Estimates, from a fitted model

For each compound: ML-estimated formation enthalpy [eV/at.]; ML-estimated melting point [kelvin]; ML-estimated room-temperature thermal conductivity [W/(m K)]
Os1.37Ti1.63O6: -2.24 1788 7.0
BaTb2ReH15: -0.40 919 2.01
Cu3MgO4: -1.33 1539 6.0
NdO6: -1.18 736 1.45
AlCrO3: -2.91 2409 8.2
Hf0.05Zr0.95O0.935: -2.92 2609 6.3
NaBrF4: -1.63 424 0.95
Pr2Ge2O7: -2.89 1709 2.16
LiAlH2CO5: -2.07 846 2.28
AlCrCuS4: -0.95 1417 1.82
Tb3S4: -2.35 2129 2.70
Mg3ZnH2S4O17: -1.96 960 2.00
GaH3 (space group R-3c): 0.18 257 5.5
Cs4HgI6: -1.41 730 0.355
TiSn3: -0.27 1089 17.6
LaCr2H3O9: -1.90 846 1.95
EuScBrO2: -3.35 1835 2.61
Zn3Bi2: -0.02 727 1.81
Li3C2I5: -0.52 606 1.09
InCl3: -1.40 681 1.69
Ni2TaB: -0.47 1789 15.2
Mn0.98Co0.02As0.968: -0.30 1201 7.6
ScCoO3: -2.59 1990 7.3
Rb2HErCl6: -2.18 828 0.76
Na2Cu(NO3)4: -0.71 539 1.76
Fe9Sn4: 0.05 1282 9.2
AlBr4: -1.19 334 1.01
HfAl0.5Cu2.5: -0.29 1400 22.5
Li0.12Zn0.4Co0.6O2: -1.13 1084 4.86
Fe2S3: -0.54 1193 5.1
Ca2C: -0.19 1564 5.8
Be2As2O7: -2.05 1268 7.4